# A fitted model's guesses

Calculations on tetragonal Cd₅TeSe₄ [I4̄m2, #119] with ML-r2SCANh yield an electronic permittivity of 6.33. Calculations on rhombohedral ZnPdF₆ [R3̄, #148] with ML-r²SCAN yield an electronic permittivity of 3.39. Calculations on LaCuW2O8 [P-1] with ML-r²SCAN yield an electronic permittivity by r2SCAN of 4.91. With ML-HSE06, we obtain for triclinic C₆H₆N₄O₄ [P1̄, #2] an electronic permittivity of 3.02. With ML-r²SCAN, we obtain for orthorhombic Ca₂TiS₄ [Pbam, #55] an electronic permittivity by r2SCAN of 7.81. With ML-HSE06, on the structure from r2SCAN+U, we obtain for cubic P₂SiO₄ [Fd3̄m, #227] an electronic permittivity of 3.12. With ML-HSE06, we obtain for monoclinic Cu(AlF₄)F [C2/c, #15] an electronic permittivity of 2.10. Calculations on full-Heusler Ba₂AuSb with ML-HSE06 yield an electronic permittivity of 15.0. With ML-r²SCAN, we obtain for hexagonal Y₃Lu₃InSbO₁₃ [P6₃, #173] an electronic permittivity by r2SCAN of 4.08. With ML-HSE06, we obtain for orthorhombic MgSrSe₂ [Pmn2₁, #31] an electronic permittivity of 4.60. With ML-r2SCANh, we obtain for orthorhombic CdGaAlGeAs₄ [I222, #23] an electronic permittivity of 10.9. With ML-r²SCAN, we obtain for monoclinic ZnGa₂SiO₆ [P2/m, #10] an electronic permittivity of 3.33.